Rough figures, taken from calculations and perturbed at random

When the 1NN complex of the Nb-on-Hf substitution with the Sr-on-Hf substitution in m-HfO2 is calculated with approximate HSE06 (remark: the host may rearrange around Nb_Hf–Sr_Hf(+2); a lower state of Nb_Hf–Sr_Hf(+2) may be missing; the host may rearrange around Sr_Hf(+2)), the binding energy (Fermi level at the host's own trapped hole's level) is -0.47 eV. When the Ge_Zr-Y_Zr pair in monoclinic ZrO2 is calculated with approximate HSE06, the binding energy (positive if they attract) (between neutral defects) is 0.29 eV. When a complex of a Ge_Si substitution and substitutional Ge on the Si sublattice in beta-Si3N4 (P63/m) is calculated with approximate HSE06, the binding energy associated with Ge_Si(0) + Ge_Si(0) → Ge_Si–Ge_Si(0) is 0.22 eV. When a complex of Y at a Ge site and an Y_Ge substitution in quartz-type GeO2 is calculated with approximate HSE06 (remark: Y_Ge–Y_Ge(-2) has rearranged away from the named sites; Y_Ge can rearrange into a lower defect), the stabilization energy of the pair in Y_Ge(-1) + Y_Ge(-1) → Y_Ge–Y_Ge(-2) is 0.17 eV. When O on the P sublattice directly beside N at a site normally held by P in ZB InP is calculated with approximate HSE06, the binding energy for N_P(0) + O_P(+1) → N_P–O_P(+1) is -0.42 eV. When the Cd vacancy immediately neighbouring Ag occupying one Cd site in zinc-blende CdTe is calculated with approximate HSE06 (remark: Ag_Cd–v_Cd can rearrange into a lower defect), the binding energy (positive if they attract) (Ag_Cd(-1) + v_Cd(0) → Ag_Cd–v_Cd(-1)) is 0.22 eV. When a complex of Zr replacing a Ga atom and a vacancy on the Ga site in β-Ga2O3 is calculated with approximate HSE06 (remark: Zr_Ga–v_Ga can rearrange into a lower defect; v_Ga can rearrange into a lower defect), the binding energy in the neutral charge state is 3.42 eV. We ran approximate HSE06 on a nearest-neighbor pair of a Ti atom occupying an Al site and La replacing an Al atom in α-Al2O3 and found that its equilibrium binding energy at the conduction band's bottom is 0.77 eV. We ran approximate HSE06 on a Si atom occupying a Sc site next to an extra, interstitial H atom in cubic Sc2O3 and found that its binding energy evaluated at mid-gap is -0.08 eV. When the S-on-N substitution and a single S atom replacing N side by side in wurtzite AlN (P63mc) is calculated with approximate HSE06, the pair binding energy at total charge +2 is -0.22 eV. We ran approximate HSE06 on a complex of a hydrogen atom at an interstitial site and a hydrogen interstitial in hexagonal La2O3 and found that its binding energy (positive if they attract) (H_i(-1) + H_i(+1) → H_i–H_i(0)) is 0.37 eV. When a complex of Ta in place of one Hf atom and an extra, interstitial O atom in Hf0.5Zr0.5O2 in hafnia's polar orthorhombic form, with Hf and Zr in alternate (001) planes is calculated with approximate HSE06, the binding energy of the -2 complex is 0.5 eV. When P replacing a C atom paired with the C vacancy in 4H-SiC is calculated with approximate HSE06, the binding energy (positive if they attract) (Fermi level at the valence band's top) is -0.67 eV. When Si on In's site next to a vacancy of In in CuAu-type InGaAs2 (an ordered alloy) is calculated with approximate HSE06 (remark: v_In can rearrange into a lower defect), the fixed-charge binding energy for Si_In(+1) + v_In(-1) → Si_In–v_In(0) is 0.43 eV. When the In_Sn-Zn_Sn complex in cassiterite (SnO2) is calculated with approximate HSE06 (remark: the host may rearrange around In_Sn–Zn_Sn(-1)), the reaction energy gain for In_Sn(-1) + Zn_Sn(0) → In_Sn–Zn_Sn(-1) is 0.49 eV. When substitutional N on the O site adjacent to substitutional Si on the Ga site in crystalline InGaZnO4, with Ga and Zn ordered in rows is calculated with approximate HSE06, the defect-pair binding energy for N_O(0) + Si_Ga(+1) → N_O–Si_Ga(+1) is 0.2 eV.